Surrogate-model predictions

* monoclinic Pd$_7$Se$_2$(100) on cubic HfB$_{12}$(111): ML-r2SCAN+rVV10 work per unit area to separate the interface into two free surfaces 3.6 J/m²
* Fm-3m LaS(100) on R-3m CuRhO2(01-12): ML-r2SCAN+rVV10 (remark: this method failed a lab check: work of separation) work per unit area to separate the interface into two free surfaces 2.62 J/m²
* cubic YRh$_2$(110) on orthorhombic CdP$_2$(100): ML-r2SCAN+rVV10 (remark: this method failed a lab check: work of separation) work per unit area to separate the interface into two free surfaces 2.53 J/m²
* tetragonal NbTe$_4$(100) on hexagonal Zn(0001): ML-r2SCAN+rVV10 work per unit area to separate the interface into two free surfaces 0.52 J/m²
* Fm-3m TaN(100) on F-43m SiGe(110): ML-r2SCAN+rVV10 (remark: this method failed a lab check: work of separation) work per unit area to separate the interface into two free surfaces 1.98 J/m²
* tetragonal BaWO$_4$(001) on tetragonal LaSF(001): ML-r2SCAN+rVV10 work per unit area to separate the interface into two free surfaces 1.1 J/m²
* monoclinic In$_2$Ge$_2$O$_7$(010) on trigonal BaMg$_2$P$_2$(0001): ML-r2SCAN+rVV10 work per unit area to separate the interface into two free surfaces 1.94 J/m²
* cubic ScNi$_2$(111) on tetragonal PdHg(111): ML-r2SCAN+rVV10 work per unit area to separate the interface into two free surfaces 3.37 J/m²
* cubic YbPd(110) on hexagonal Ru(0001): ML-r2SCAN+rVV10 work per unit area to separate the interface into two free surfaces 3.15 J/m²
* R3m BaTiO3(11-20) on P-4m2 Ga2AsP(100) [zincblende (110)]: ML-r2SCAN+rVV10 work per unit area to separate the interface into two free surfaces 1.28 J/m²
* cubic Cr$_3$Si(110) on cubic Pb(111): ML-r2SCAN+rVV10 work per unit area to separate the interface into two free surfaces 2.82 J/m²
* cubic LiGa(110) on cubic LaNi$_2$(111): ML-r2SCAN+rVV10 work per unit area to separate the interface into two free surfaces 1.96 J/m²
* cubic Nb$_3$Ge(111) on orthorhombic SrV$_2$O$_6$(100): ML-r2SCAN+rVV10 (remark: this method failed a lab check: work of separation) work per unit area to separate the interface into two free surfaces 1.97 J/m²
* hexagonal Cd(0001) on tetragonal CuPN$_2$(100): ML-r2SCAN+rVV10 (remark: this method failed a lab check: work of separation) work per unit area to separate the interface into two free surfaces 1.48 J/m²
* cubic ThN(111) on rhombohedral RbDyO$_2$(10$\bar{1}$4): ML-r2SCAN+rVV10 (remark: this method failed a lab check: work of separation) work per unit area to separate the interface into two free surfaces 1.63 J/m²
* Pm-3m NbRh3(111) on P6/mmm SrAg5(0001): ML-r2SCAN+rVV10 work per unit area to separate the interface into two free surfaces 3.05 J/m²